A fitted model's guesses for known or invented materials (not simulated directly):

At the ML-DFT-r2SCAN level, orthorhombic Zn3Tb in Cmcm, orthorhombic shows an interband ε2 at 5 eV of 7.4.
At the ML-r²SCAN+rVV10 level, Mo(110) on SiC(10−10) (4H structure) (remark: this method failed a lab check) shows a metal–substrate work of adhesion Wa (not exceeding 2σ_metal) of 4.0 J/m2.
At the ML-r²SCAN+U shifted to the HSE06 gap level, cubic MnKF3 in Pm-3m, cubic shows a direct absorption coefficient at 589 nm of 0 per μm.
At the ML-r²SCAN+rVV10 level, trigonal Bi12Ni4Ba in P3m1, trigonal shows a cohesive energy per atom with spin-orbit coupling (SOC) of 2.8 eV per atom.
According to ML-DFT-r2SCAN, a neutral missing Tl atom (V_Tl) in monoclinic Tl2Si2O7 in C2/m, monoclinic (Tl-rich growth conditions) has a ΔM_net of 1.4 μ_B.
According to ML-r²SCAN+rVV10, monoclinic C6H2Cl3I in P2_1/c, monoclinic has a hole density-of-states effective mass of 6 m0.
According to ML-DFT-r2SCAN, triclinic WLuO4Br in P-1, triclinic has a F_vib(1000 K) of -296 meV atom⁻¹.
According to ML-DFT-r2SCAN, FrBe4As3 in P4/mmm has a predicted minimum direct band gap with spin-orbit coupling of 0.8 eV.